Surrogate-model predictions

crystal, symmetry, system, functional, remark, result
monoclinic gallium(III) oxide, -, Sc_{Ga}–Mg_{Ga}, ML-estimated HSE06 hybrid DFT, shallow levels aren't counted, Ec − ε(0/+1) 3.73 eV
m-hafnia, -, Feᵢ–La_{Hf}, ML-predicted HSE06 hybrid DFT, shallow levels aren't counted, Ec − ε(-1/0) 1.83 eV
diamond cubic Si, Fd-3m, Ag on Si's site next to a vacancy of Si, surrogate HSE06 hybrid DFT, shallow levels aren't counted, Ec − ε(-2/-1) 0.04 eV
cubic diamond (carbon), -, complex formed by an interstitial vanadium atom and substitutional B, surrogate HSE06 hybrid DFT, shallow levels aren't counted, Ec − ε(-1/0) 0.44 eV
α-beryllium oxide, -, W_{Be}–Sc_{Be}, surrogate HSE06 hybrid DFT, shallow levels aren't counted, Ec − ε(-3/-2) 0.67 eV
monoclinic zirconium dioxide, -, Si_{Zr}–Al_{Zr}, surrogate HSE06 hybrid DFT, shallow levels aren't counted, Ec − ε(0/+1) 4.43 eV
wurtzite AlN, P63mc, Fe on Al's site next to Li on Al's site, ML-HSE06 hybrid DFT, shallow levels aren't counted, Ec − ε(-2/-1) 3.66 eV
HfZrO4, Pc, "Cd on Hf's site next to Ta on Hf's site, an ordered alloy", ML-predicted HSE06 hybrid DFT, shallow levels aren't counted, Ec − ε(-1/0) 4.6 eV
ceria (CeO2), Fm-3m, La on Ce's site next to interstitial Co, surrogate HSE06 hybrid DFT, shallow levels aren't counted, Ec − ε(-1/0) 0.26 eV